# Machine-learning estimates for real and hypothetical materials

[ML-r²SCAN] tetragonal Ti2TaO3 [P4/mmm]: Poisson ratio = 0.253
[ML-r2SCAN+U+rVV10] rhombohedral K3LiMnF6 [R-3c]: Poisson ratio = 0.279
[ML-r²SCAN] hexagonal Sc6Nb14Ni6GeB16 [P6/mmm]: Poisson ratio = 0.237
[ML-r²SCAN] Ca2ZrPd4Ge3 [P-4m2]: Poisson ratio = 0.369